Estimated by a model fitted to DFT

Crystal	Theory	Remark	Result
tetragonal Sr2Nb5O9 (001)/tetragonal Ba2Nb5O9 (001) stack	ML-estimated r²SCAN+rVV10	-	separation work 2.69 J m-2
orthorhombic antiperovskite Sr3SiO (010)/tetragonal BaS3 (001) stack	ML-estimated r²SCAN+rVV10	-	separation work 1.74 J m-2
P4/mmm Sr2Nb5O9(001) on F-43m BeTe(110)	ML-estimated r²SCAN+rVV10	this method failed a lab check: work of separation	separation work 0.82 J m-2
F-43m SiGe(110) on Pn-3m SiC2N4(110)	ML-estimated r²SCAN+rVV10	-	separation work 0.67 J m-2
trigonal La2O2S (0001)/orthorhombic GeF2 (101) stack	ML-estimated r²SCAN+rVV10	-	separation work 0.62 J m-2
bcc Li (110)/hexagonal GaN (11-20) stack	ML-estimated r²SCAN+rVV10	this method failed a lab check: work of separation	separation work 1.83 J m-2
hexagonal SrPd5 (11-21)/β-WP2 (010) stack	ML-estimated r²SCAN+rVV10	-	separation work 2.75 J m-2
Sb (0001)/NbO (110) interface	ML-estimated r²SCAN+rVV10	this method has passed no lab check, and failed one on pairs that react	ideal work of separation (W_sep) 1.8 J m-2
orthorhombic CuTe (001)/monoclinic LuNbO4 (110) stack	ML-estimated r²SCAN+rVV10	this method failed a lab check: work of separation	separation work 0.38 J m-2
cubic RbI (110)/rhombohedral BaNiF6 (11-20) stack	ML-estimated r²SCAN+rVV10	-	separation work 0.4 J m-2
monoclinic Pt3Si (110)/cubic ZrIr3 (100) stack	ML-estimated r²SCAN+rVV10	-	separation work 4.66 J m-2
tetragonal Nb4O5 (100)/cubic CuBr (110) stack	ML-estimated r²SCAN+rVV10	this method failed a lab check: work of separation	separation work 1.75 J m-2